| formula | space group | case | functional | result |
|---|---|---|---|---|
| Sr2TiRh4As3 | P-4m2 | - | ML-r²SCAN | width of the hyperbolic frequency range 0.000 eV |
| MnAl2SeS3 | P1 | at 300 K | ML-r²SCAN | percentage of κ_lat carried by phonon coherences 0.6 |
| RbGd2F7 | Cmmm | - | ML-r²SCAN | separation between the lowest conduction band and the next one of the same spin 0.01 eV |
| HfSc2GaCo3CuP3 | Amm2 | - | ML-r²SCAN | reflectivity at the dip 43.7 % |